## B0.7Si0.2La0.1OxNy glass (N/(N+O) = 0.24)
ML-r2SCAN+rVV10 results
remark: a learned potential made the glass
elastic modulus (E): 63 GPa

## B0.85Hf0.15O1.575 glass
ML-r2SCAN+rVV10 results
remark: a learned potential made the glass
elastic modulus (E): 45.8 GPa

## Si0.84Mg0.16OxNy glass (N/(N+O) = 0.52)
ML-r2SCAN+rVV10 results
remark: a learned potential made the glass
elastic modulus (E): 162 GPa

## Si0.95B0.05OxNy glass (N/(N+O) = 0.7)
ML-r2SCAN+rVV10 results
remark: a learned potential made the glass
elastic modulus (E): 204 GPa

## Al0.7Zr0.2Nb0.06Y0.04OxNy glass (N/(N+O) = 0.08)
ML-r2SCAN+rVV10 results
remark: a learned potential made the glass
elastic modulus (E): 150 GPa

## Al72Se10Sr18 glass
ML-r2SCAN+rVV10 results
remark: a learned potential made the glass
elastic modulus (E): 56 GPa

## Ti0.84Si0.16O2 glass
ML-r2SCAN+rVV10 results
remark: a learned potential made the glass
elastic modulus (E): 108 GPa

## amorphous Mo46Ta54
ML-r2SCAN results
remark: a learned potential made the glass; the modulus is about 15% above a fully relaxed glass's
elastic modulus (E): 151 GPa

## Si0.76N0.09C0.08B0.07 glass (2.233 g/cm3)
ML-r2SCAN+rVV10 results
remark: a learned potential made the glass
elastic modulus (E): 120 GPa

## amorphous Cr70Si23H7 at 2.766 g/cm³
ML-r2SCAN+rVV10 results
remark: a learned potential made the glass
elastic modulus (E): 221 GPa

## Si0.42Ti0.34Ta0.24O2.12 glass
ML-r2SCAN+rVV10 results
remark: a learned potential made the glass
elastic modulus (E): 76 GPa

## amorphous Ir62P16Zr14Hf8 oxynitride with 9% N
ML-r2SCAN+rVV10 results
remark: a learned potential made the glass
elastic modulus (E): 94 GPa